- CaSbTi3C5 (space group R3m): ML-r2SCAN bulk modulus 164 GPa
- Ta2Co3Ge (tantalum cobalt germanide) (space group P63/mmc), (11-22) surface: ML-r2SCAN surface energy σ 2.56 J m⁻²
- KSr2OsO5 (space group P-1): ML-r2SCAN electronic contribution to the dielectric constant 4.33
- InP(100) [F-43m] on LuPO4(110) [I41/amd]: ML-r²SCAN+rVV10 with HSE06 band edges hole barrier from InP into LuPO4 4.16 eV
- intermetallic Pt4In (space group R-3m): ML-r2SCAN shear modulus 53 GPa
- amorphous Zn62In16Mg12W10 oxide: ML-r²SCAN+rVV10 (remark: a learned potential made the glass) Young's modulus 93 GPa
- non-crystalline Y–Zr–Ta–Hf–O (10.8 at.% Y, 10.1 at.% Zr, 9.1 at.% Ta, 3.7 at.% Hf and 66.4 at.% O): ML-r2SCAN (remark: a learned potential made the glass) static dielectric constant ε0 20.9
- SmSb3O9 (space group Cmcm): ML-r2SCAN (remark: without LO-TO splitting) highest Γ-point phonon frequency 838 cm⁻¹
- Ca2Sb2O7 (calcium pyroantimonate) (space group C2/c), neutral vacant Ca site, Ca-rich: ML-r2SCAN energy of formation 10.86 eV
- AgInSe2 (AISe) (space group R-3m), Ag vacancy (Va_Ag) diffusion, path: the easiest: ML-r²SCAN on a learned potential's paths activation barrier for hopping 0.30 eV
- perovskite NaVF3, (001) surface, from the bulk band edges: ML-r²SCAN+U VBM depth below vacuum 3.82 eV
- Li8Zn7CdCo8Te24 (space group C2221), (011) surface: ML-r²SCAN+rVV10 VBM depth below vacuum 5.09 eV
- Ni(111) on top of MoO2(010): ML-r²SCAN+rVV10 (remark: this method failed a lab check) W_sep 1.84 J m⁻²
- intermetallic Ho3Co4Ga4 (space group Immm): ML-revTPSS enthalpy of formation -0.44 eV/atom
- La0.9Sr0.1O1.45 on a GaN substrate: ML-r²SCAN with hybrid band edges (remark: a learned potential made the glass; this method failed a lab check) conduction band offset (barrier for electrons) 1.64 eV
- NbO3 (niobium oxide) (space group P-1), neutral vacant O site, O-rich: ML-r²SCAN+rVV10 energy of formation 1.03 eV